Estimates, from a fitted model

For each compound: ML-estimated thermal conductivity [W/m·K]; ML-estimated Debye characteristic temperature [K]; ML-estimated highest optical mode frequency [meV]; ML-estimated modulus of compression [GPa]
Ag5 In3 S1 Se6, 0.304, 166, 38.3, 47.8
monoclinic Er1 I4 Na1 O12 (space group Cc), 0.95, 243, 102, 35.5
AgHg2Te4Ga, 0.93, 152, 24.0, 40.3
Ag1 Bi1 Ir1 Se4, 0.66, 167, 27.1, 68
Al0.45In0.55As, 6.7, 292, 44.8, 68
Ag2 Br6 Hg7 Sb8, 0.460, 129, 22.8, 28.6
As1 Tb1 Tm1, 9.0, 260, 24.3, 77
Ca1 O4 Y2, 2.91, 493, 77.8, 121
ZnO0.99Te0.01, 27.5, 420, 68.3, 140
CeRh2Bi2, 4.06, 193, 24.9, 101
Ga3 Gd3 O12 Tl2, 3.20, 383, 85.5, 151
Cs1 Nd1 Se4 Si1, 0.72, 167, 52.6, 21.5
SeN1.8C0.2, 2.46, 185, 299, 13.3
Zn0.96Cu0.04S, 9.6, 335, 40.0, 75
C2 O6 Sr1 Zn1, 2.28, 438, 179, 86
Zr1.12Ir0.588Pd0.392Sb0.9, 5.5, 285, 28.8, 139
CoS1.1Se0.9, 6.8, 399, 47.5, 94
Ag3 Cs1 Te2, 0.236, 130, 18.7, 28.0
hexagonal WSe0.2Te1.8 (space group P63/mmc), 8.3, 175, 32.3, 42.7
Bi1 Cl2 Cu1 O1, 0.79, 213, 68.3, 51
Ag1 Mg1 P1, 2.02, 324, 37.4, 76
Ca2B5H2O11, 3.17, 558, 308, 74
Re3S4Cl, 2.32, 187, 60.7, 26.1
Fe1 Nd1 Sb1, 3.57, 254, 26.6, 76